Surrogate-model predictions

| compound | theory | remark | result |
|---|---|---|---|
| trigonal MgAl2C2(0001)/rhombohedral RbTmO2(0001) interface | ML-predicted r2SCAN+rVV10 | - | work of separation per unit area 0.2 J m-2 |
| Pm-3m CuAu3(100) on Cmcm CrB(111) | ML-predicted r2SCAN+rVV10 | - | work of separation per unit area 3.1 J m-2 |
| tetragonal SrTiN2(001)/orthorhombic NaMgF3(001) interface | ML-predicted r2SCAN+rVV10 | - | work of separation per unit area 0.6 J m-2 |
| cubic TmIn3(100)/tetragonal CdZnTe2(100) [zincblende (110)] interface | ML-predicted r2SCAN+rVV10 | this method failed a lab check: work of separation | work of separation per unit area 1 J m-2 |
| hexagonal NbGe2(10-11)/cubic Mo3Ge(100) interface | ML-predicted r2SCAN+rVV10 | - | work of separation per unit area 3.9 J m-2 |
| hexagonal MoTe2(0001)/rhombohedral KHoS2(10-11) interface | ML-predicted r2SCAN+rVV10 | - | work of separation per unit area 0.2 J m-2 |
| monoclinic SrBi2O4(100)/trigonal GeO2(10-11) interface | ML-predicted r2SCAN+rVV10 | - | work of separation per unit area 0.4 J m-2 |
| cubic Ir2P(110)/cubic V3Si(110) interface | ML-predicted r2SCAN+rVV10 | - | work of separation per unit area 5.3 J m-2 |
| Ni(111) on MgWO4(010) (wolframite structure) | ML-predicted r2SCAN+rVV10 | this method failed a lab check: a work of adhesion's change between two substrates | interface separation energy 0.9 J m-2 |
| cubic VH2(111)/hexagonal Sm(0001) interface | ML-predicted r2SCAN+rVV10 | - | work of separation per unit area 2.3 J m-2 |
| cubic FeCo(110)/monoclinic MgWO4(010) interface | ML-predicted r2SCAN+rVV10 | this method failed a lab check: work of separation | work of separation per unit area 1 J m-2 |
| tetragonal Mo2N(101)/hexagonal Re(10-10) interface | ML-predicted r2SCAN+rVV10 | - | work of separation per unit area 6.3 J m-2 |
| orthorhombic MoP2(010)/cubic HfN(100) interface | ML-predicted r2SCAN+rVV10 | - | work of separation per unit area 2.1 J m-2 |
| hexagonal Re(10-10)/tetragonal ZnF2(110) interface | ML-predicted r2SCAN+rVV10 | this method failed a lab check: work of separation | work of separation per unit area 1.2 J m-2 |
| cubic PrMg(110)/monoclinic Ni5Ge3(100) interface | ML-predicted r2SCAN+rVV10 | - | work of separation per unit area 3.1 J m-2 |
| tetragonal Gd2BiO2(001)/monoclinic Nb6C5(021) interface | ML-predicted r2SCAN+rVV10 | - | work of separation per unit area 2.8 J m-2 |
| tetragonal Mo2N(001)/tetragonal Ca4Sb2O(001) interface | ML-predicted r2SCAN+rVV10 | this method failed a lab check: work of separation | work of separation per unit area 1.2 J m-2 |
| tetragonal ZrS(001)/cubic Si(100) interface | ML-predicted r2SCAN+rVV10 | this method failed a lab check: work of separation | work of separation per unit area 0.9 J m-2 |
| hexagonal VP(10-10)/hexagonal AuSn(10-10) interface | ML-predicted r2SCAN+rVV10 | - | work of separation per unit area 1.3 J m-2 |
| Fm-3m HfN(100) on P63/mmc InGaO3(10-12) | ML-predicted r2SCAN+rVV10 | this method failed a lab check: work of separation | work of separation per unit area 3.3 J m-2 |
| Fd-3m TiW(100) [bcc (100)] on R-3m CuInO2(01-12) | ML-predicted r2SCAN+rVV10 | this method failed a lab check: work of separation | work of separation per unit area 2.9 J m-2 |
| orthorhombic Ir2Si(100)/cubic AuZn(111) interface | ML-predicted r2SCAN+rVV10 | - | work of separation per unit area 3.5 J m-2 |
| TiO2(100) (P42/mnm)/cubic BaO(100) interface | ML-predicted r2SCAN+rVV10 | - | work of separation per unit area 0.5 J m-2 |
| I4/mmm MoSi2(001) on I4/mcm CoSn2(101) | ML-predicted r2SCAN+rVV10 | - | work of separation per unit area 2 J m-2 |